Crystal & Symmetry & Method & n at 589 nm \\
\hline
Tl$_{2}$ZnGeSe$_{2}$S$_{2}$ & Fmm2, no. 42 & ML-r2SCAN shifted to the HSE06 gap & 3.2 \\